Calculated results with some random noise added

Q: What does approximate HSE06 give for the La-on-Hf substitution in the first coordination shell of the O vacancy in HfSiO4 [I41/amd]?
A: The defect-pair binding energy for La_Hf(-1) + v_O(-1) → La_Hf–v_O(-2) is 0.42 eV.

Task: estimate the approximate HSE06 result for the N_O-N_O complex in wurtzite ZnO.
Answer: pair binding energy at total charge -2 -0.84 eV

Q: What does approximate HSE06 give for Na on Mg's site next to Na on Mg's site in periclase (MgO)?
A: The transition level above valence band (-1/-2) is 0.49 eV.

Task: estimate the approximate HSE06 result for the Ga_Si-O_C pair in 4H-SiC.
Answer: CBM-referenced depth of ε(+1/0) 0.38 eV

Q: What does approximate HSE06 give for a nearest-neighbor pair of a V_W vacancy and a Nb atom occupying a W site in 2H-WS2 [P63/mmc]?
A: The thermodynamic charge transition level (-1/-2) from the valence band is 0.38 eV.

Q: What does approximate HSE06 give for a Zr_Hf substitution beside indium on the hafnium site in monoclinic HfO2 [P21/c]?
A: The fixed-charge binding energy for In_Hf(0) + Zr_Hf(0) → In_Hf–Zr_Hf(0) is 0.03 eV.

Q: What does approximate HSE06 give for a vacant O site immediately neighbouring C occupying one O site in α-quartz SiO2 (remark: C_O–v_O(0) has rearranged away from the named sites)?
A: The binding energy for all-neutral constituents is 1.11 eV.

Task: estimate the approximate r2SCAN result for F on interstitial sites with charge -1 in zinc-blende ZnTe.
Answer: rate-limiting migration barrier (in all three dimensions) 1.51 eV

Q: What does approximate HSE06 give for migration of interstitial Sn in In2O3 [Ia-3] (bixbyite, charge +4) (remark: In r2SCAN a form with the displaced host atom further from the guest, or the host further rearranged, lies up to 0.9 eV below the lowest compact form; The r2SCAN search in 320 sites also met a path whose top is at only about 1.4 eV; The lowest form's or the saddle's largest moves, in the smaller cell and then in HSE06, add up to over 0.8 Å, so HSE06's value is less sure)?
A: The migration enthalpy (in all three dimensions) is 1.49 eV.

Task: estimate the approximate HSE06 result for the C_S-F_S complex in 2H-MoS2.
Answer: 0/-1 level, VBM-referenced 0.42 eV

Q: What does approximate HSE06 give for the F_O-Nb_Zr complex in monoclinic ZrO2 [P21/c]?
A: The +1/0 thermodynamic level (from VBM) is 3.77 eV.

Q: What does approximate r2SCAN give for mobile interstitial In carrying total charge +1 in Si3N4 (β-phase)?
A: The migration energy (along [0 0 1]) is 0.01 eV.

Q: What does approximate HSE06 give for the first-neighbour pair formed by substitutional N on the P site and O occupying one P site in zinc-blende InP?
A: The stabilization energy of the pair in N_P(0) + O_P(+1) → N_P–O_P(+1) is 0.36 eV.

Task: estimate the approximate HSE06 result for Li on Zn's site next to a vacancy of Zn in crystalline InGaZnO4, with Ga and Zn ordered in rows.
Answer: complex binding energy with E_F at the conduction band's bottom -0.78 eV

Task: estimate the approximate HSE06 result for a nearest-neighbor pair of P replacing a N atom and Fe substituting for Ga in wurtzite GaN.
Answer: complex binding energy for total charge 0 -0.1 eV

Q: What does approximate HSE06 give for the Nb_Sn-V_O complex in rutile SnO2 [P42/mnm]?
A: The association energy for Nb_Sn(+1) + v_O(0) → Nb_Sn–v_O(+1) is -0.28 eV.

Task: estimate the approximate HSE06 result for Ca on Al's site next to a vacancy of Al in wurtzite AlN (remark: Ca_Al–v_Al(+2) can rearrange into a lower defect; the host may rearrange around Ca_Al–v_Al(+2); Ca_Al–v_Al can rearrange into a lower defect; v_Al can rearrange into a lower defect).
Answer: complex binding energy for total charge +2 2.35 eV

Task: estimate the approximate HSE06 result for a single Ga atom replacing Si and an extra O atom between lattice sites on neighbouring sites in zinc-blende SiGe (an ordered alloy).
Answer: binding energy (positive if they attract) (Ga_Si(-1) + O_i(0) → Ga_Si–O_i(-1)) -0.45 eV

Q: What does approximate HSE06 give for Ge at an Al site paired with Si on the Al site in α-Al2O3?
A: The binding energy with pair and constituents neutral is 2.65 eV.

Task: estimate the approximate HSE06 result for substitutional Ti on the Zn sublattice diffusing with a Zn vacancy in charge state 0 in zinc-blende ZnSe.
Answer: migration barrier (in all three dimensions) 0.7 eV

Task: estimate the approximate HSE06 result for Ga on As's site next to Mg on Ga's site in cubic GaAs.
Answer: binding energy (positive if they attract) (Ga_As(-1) + Mg_Ga(-1) → Ga_As–Mg_Ga(-2)) -0.35 eV

Q: What does approximate HSE06 give for the N_O–V_O complex with charge +1 in rhombohedral LiTaO3?
A: The migration energy (within the (0 0 1) plane) is 2.36 eV.

Task: estimate the approximate HSE06 result for a complex of a F_i interstitial and an O_i interstitial in diamond-cubic Ge [Fd-3m].
Answer: binding energy (positive if they attract) (between neutral defects) 0.75 eV

Task: estimate the approximate HSE06 result for a zirconium vacancy beside a vacant oxygen site in HfZrO4 [Pc] (an ordered alloy) (remark: the host may rearrange around v_O–v_Zr(+2); a lower state of v_O–v_Zr(+2) may be missing; the host may rearrange around v_O–v_Zr(+1)).
Answer: transition level above valence band (+2/+1) 0.91 eV

Q: What does approximate HSE06 give for Be at a site normally held by B adjacent to the H_i defect in bulk hexagonal BN?
A: The reaction energy gain for Be_B(-1) + H_i(-1) → Be_B–H_i(-2) is -0.33 eV.

Task: estimate the approximate HSE06 result for a Ge vacancy in tetragonal GeO2 (remark: v_Ge can rearrange into a lower defect).
Answer: depth of the -2/-3 level below the CBM 2.06 eV

Q: What does approximate HSE06 give for O in place of one P atom beside substitutional O on the P sublattice in zinc-blende GaP?
A: The binding energy (positive if they attract) (O_P(+1) + O_P(+1) → O_P–O_P(+2)) is -0.05 eV.

Task: estimate the approximate HSE06 result for a Si_Al substitution beside substitutional Si on the Al sublattice in zinc-blende AlAs.
Answer: binding energy when E_F lies at mid-gap -0.24 eV

Task: estimate the approximate HSE06 result for a nearest-neighbor pair of a vacant N site and a F_O substitution in orthorhombic Si2N2O (remark: F_O–v_N can rearrange into a lower defect).
Answer: -1/-2 level, VBM-referenced 5 eV

Task: estimate the approximate HSE06 result for the +2 state of Pd in interstitial configuration in ZrSiO4 (zircon-type).
Answer: diffusion barrier (along [0 0 1]) 1.11 eV

Task: estimate the approximate HSE06 result for the Hf_La-V_O complex in hexagonal La2O3 [P-3m1] (remark: a level of v_O(-1) may be missing).
Answer: binding energy for Hf_La(-1) + v_O(-1) → Hf_La–v_O(-2) 0.55 eV

Q: What does approximate r2SCAN give for vacancy-mediated Zn_Ni (V_Ni partner) in fluorite-type NiSi2 (remark: In r2SCAN the search met a form with two or more host atoms on other elements' sites, 3.2 eV under the path's top)?
A: The migration enthalpy (in all three dimensions) is 3.81 eV.